Estimates only: a machine-learned model predicted what each named method would give, and no value below is a calculation or measurement. Some random noise has been added.

Turning to Ag in an interstitial position paired with Bi incorporated on the Sb sublattice (Ag_i–Bi_Sb) in gallium antimonide (GaSb), the ML-estimated HSE06 hybrid DFT binding energy (positive if they attract) (between neutral defects) amounts to 0.3 eV.
When the N_O–Bᵢ center in cubic scandium oxide is treated with ML-estimated HSE06 hybrid DFT, the complex binding energy for neutral defects (energy released on pairing) is about 5.1 eV.
According to ML-estimated HSE06 hybrid DFT, the binding energy Eb (positive = bound) for neutral defects for substitutional Pt on the In site adjacent to the Mn interstitial in monoclinic InGaZnO4 (P2/m, chemically ordered alloy) equals 1.9 eV.
The ML-estimated HSE06 hybrid DFT binding energy of the complex for neutral defects (positive if bound) for the O–Ta complex (O$_{N}$–Ta$_{Al}$) in wurtzite AlN (P6$_{3}$mc) is -0.1 eV.
In the case of a hydrogen-on-arsenic substitution neighboring a silver interstitial (H_As–Ag_i) in AsGa, the pair binding energy (neutral defects, energy released on pairing) from ML-estimated HSE06 hybrid DFT is 2.28 eV.
For a system consisting of a Fe–Pt defect pair (Fe_La–Pt_i) in rhombohedral AlLaO3, the ML-estimated HSE06 hybrid DFT E_bind (positive if bound) for neutral pair from neutral constituents is 3.6 eV.
For a complex of phosphorus replacing oxygen and indium replacing hafnium in monoclinic HfO2 (P21/c), the ML-estimated HSE06 hybrid DFT association energy (isolated defects minus complex) for neutral defects is 2.0 eV.
ML-estimated HSE06 hybrid DFT puts the pair binding energy (neutral pair from neutral constituents, energy cost of separating the pair) for V_O-Mo_Zr in baddeleyite (ZrO2) at about 2.78 eV.
With ML-estimated HSE06 hybrid DFT, the pairing energy (isolated neutral defects minus neutral pair, positive if bound) for the O adatom as a nearest neighbour of one Ni atom adsorbed on the sheet in 1L molybdenum diselenide is 1.3 eV.
The ML-estimated HSE06 hybrid DFT functional places the binding energy (positive if they attract) (between neutral defects) for a complex of a tin vacancy and substitutional manganese on the tin site in rutile SnO2 (P42/mnm) at 2.12 eV.
Our ML-estimated HSE06 hybrid DFT estimate of the binding energy of the complex (positive means attraction) for neutral pair from neutral constituents for a substitutional Au impurity at the In site complexed with a substitutional Si impurity at the P site in zinc-blende indium phosphide is 0.58 eV.
Within the ML-estimated HSE06 hybrid DFT approximation, the E_b for neutral pair from neutral constituents (positive means attraction) for the Pdᵢ-Va_O associate in quartz (SiO₂) (P3₂21) takes the value 4.5 eV.
We report the ML-estimated HSE06 hybrid DFT E_bind for neutral defects (energy cost of separating the pair) for a defect pair of Co on the Si site and a vanadium interstitial in zinc-blende SiC as 3.5 eV.
Question: For the Ba_Al–Ag_Al pair in AlN, what is the association energy (positive means attraction) for neutral defects in ML-estimated HSE06 hybrid DFT? Answer: 0.2 eV.
The short answer is that the ML-estimated HSE06 hybrid DFT binding energy of the complex for neutral defects (isolated defects minus complex) for a Sc dopant on a Hf site next to a Hf interstitial (Sc<sub>Hf</sub>–Hf<sub>i</sub>) in monoclinic hafnium(IV) oxide is 5.5 eV.
The ML-estimated HSE06 hybrid DFT number for the E_bind for neutral pair from neutral constituents (isolated defects minus complex) of the Cr–Br complex (Cr_i–Br_O) in rutile GeO2 is -0.96 eV.
